Rough figures, taken from calculations and perturbed at random

## monoclinic hafnium dioxide, C_O-Sn_Hf pair
approximate HSE06 results
remark: the host may rearrange around C_O–Sn_Hf(+6); C_O–Sn_Hf(+6) may not be converged
transition level below conduction band (+6/+4): 4.63 eV